According to ML-r2SCAN+rVV10, RbCsZrBr6 [P-1, No. 2] has an estimated band gap of 3.18 eV.
At the ML-r2SCAN level, the Ca3US6 (01-12) surface [R-3, No. 148] shows an ionization energy of 5.39 eV.